Estimates, from a fitted model

For each compound: ML-estimated bandgap [electronvolts]; ML-estimated formation enthalpy [eV/atom]
Tb4HfW8O24, 1.08 -2.70
Eu2O2.1S0.9, 2.21 -3.07
Sr2FeBO5, 2.39 -2.76
K2PdI6, 1.11 -0.83
In0.83Ga0.17P, 1.59 -0.38
zinc hafnium oxide Zn₀.₉Hf₀.₁O, 3.36 -2.02
orthorhombic barium gallium selenide Ba₂Ga₂Se₅ (Pbca), 2.45 -1.51
indium tin sulfide In₆SnS₁₀, 1.92 -0.68
V₃P₂O₉, 1.09 -2.59
tetragonal CsSi₀.₄BC₃.₆N₄ (I4₁/a), 7.02 -0.14
lithium zirconium tungsten oxide Li₂ZrWO₆, 3.87 -2.77
ZnBi2Se4, 0.79 -0.45
gallium indium phosphide Ga₀.₉₅In₀.₀₅P, 2.25 -0.51
LaBe2H7Pd, 1.60 -0.34
monoclinic ZnGa₂Se₂O₂ (C2), 2.82 -1.41
SiAs4H28C10F4, 5.26 -0.33
SbTe₂PO₈, 3.95 -1.61
SrMn₂SO₆, 4.66 -2.30
trigonal thulium telluride Tm₂Te₃ (P3̄m1), 1.16 -1.52
Sr₁.₈₈Ba₀.₁₂MnCu₂S₂O₂, 1.96 -1.80
CsGeGa₃O₇, 4.79 -2.18
KEuOS, 2.08 -2.37
CsTb9Hg3.84Be0.16Te18, 0.90 -1.24
BAs0.97Si0.03, 1.80 -0.16